Surrogate-model predictions

Within ML-estimated r2SCAN+rVV10, Pna21 LiB3O5(100) on Pnma YAlO3(100) is found to have a work of separation (WoS) of 1.66 J m-2.
Within ML-estimated r2SCAN+rVV10, I-42d AgGaS2(101) on P-3m1 MgO2H2(0001) is found to have a work of separation (WoS) of 0.27 J m-2.
Within ML-estimated r2SCAN+rVV10, rhombohedral CuAlO2(01-12)/Cu2CdGeSe4(001) is found to have a work of separation (WoS) of 0.59 J m-2.
Within ML-estimated r2SCAN+rVV10, Ru(10-11)/BaAg5(11-21) is found to have a work of separation (WoS) of 2.74 J m-2.
Within ML-estimated r2SCAN+rVV10, Ca(100)/LaCuOSe(101) (remark: this method failed a lab check: work of separation) is found to have a work of separation (WoS) of 1.6 J m-2.
fcc Co(110)/Nb3S4(10-10) was studied in ML-estimated r2SCAN+rVV10, where its work of separation (WoS) equals 2.13 J m-2.
Within ML-estimated r2SCAN+rVV10, a Re(0001) coating on TaN-terminated Ta2N(11−21) (ε-Fe2N structure) (remark: this method has passed no lab check, and failed one on pairs that react) is found to have an interfacial cleavage energy of 4.67 J m-2.
Pm-3n V3Sn(100) on Pm-3n Nb3Ge(100) was studied in ML-estimated r2SCAN+rVV10, where its work of separation (WoS) equals 4.69 J m-2.
NiSb(10-10)/TaN(10-10) (P-62m) was studied in ML-estimated r2SCAN+rVV10, where its work of separation (WoS) equals 2.51 J m-2.
CoSn(10-10)/Pb(111) was studied in ML-estimated r2SCAN+rVV10, where its work of separation (WoS) equals 1.73 J m-2.
Pbcn Mo2C(111) on Pm-3m AuZn(100) was studied in ML-estimated r2SCAN+rVV10, where its work of separation (WoS) equals 3.46 J m-2.
CuPd(110) on Ta2C(0001) (anti-CdI2 structure) was studied in ML-estimated r2SCAN+rVV10 (remark: this method has passed no lab check, and failed one on pairs that react), where its interfacial cleavage energy equals 4.95 J m-2.
P6/mmm SrAg5(10-10) on Fm-3m KH(100) was studied in ML-estimated r2SCAN+rVV10 (remark: this method failed a lab check: work of separation), where its work of separation (WoS) equals 0.61 J m-2.
Si2N2O(110)/CaMg2Bi2(0001) was studied in ML-estimated r2SCAN+rVV10, where its work of separation (WoS) equals 1.32 J m-2.
Within ML-estimated r2SCAN+rVV10, YB2(10-11)/Ca3SnO(100) (remark: this method failed a lab check: work of separation) is found to have a work of separation (WoS) of 1.27 J m-2.
Within ML-estimated r2SCAN+rVV10, Fm-3m NdTe(100) on I-42m Cu2HgSiTe4(001) (remark: this method failed a lab check: work of separation) is found to have a work of separation (WoS) of 0.93 J m-2.
Ta4AlC3(0001)/InBO3(10-11) was studied in ML-estimated r2SCAN+rVV10 (remark: this method failed a lab check: work of separation), where its work of separation (WoS) equals 2.4 J m-2.
C2/m Pt3Si(110) on I4/mcm W5Si3(101) was studied in ML-estimated r2SCAN+rVV10, where its work of separation (WoS) equals 3.82 J m-2.
MgPdF6(01-12)/Cr2O3(01-12) was studied in ML-estimated r2SCAN+rVV10, where its work of separation (WoS) equals 0.91 J m-2.
Within ML-estimated r2SCAN+rVV10, HfN(100)/CaI2(0001) (remark: this method failed a lab check: work of separation) is found to have a work of separation (WoS) of 0.37 J m-2.
Within ML-estimated r2SCAN+rVV10, YNi2(110)/BeS(110) (remark: this method failed a lab check: work of separation) is found to have a work of separation (WoS) of 1.82 J m-2.
Within ML-estimated r2SCAN+rVV10, a Ca(111) coating on MgWO4(−111) (wolframite structure) (remark: this method failed a lab check: a work of adhesion's change between two substrates) is found to have an interfacial cleavage energy of 1.74 J m-2.
YB4(001)/BaBr2(100) was studied in ML-estimated r2SCAN+rVV10 (remark: this method failed a lab check: work of separation), where its work of separation (WoS) equals 0.78 J m-2.
Within ML-estimated r2SCAN+rVV10, Pd3S(110)/Ir2P(110) is found to have a work of separation (WoS) of 3.01 J m-2.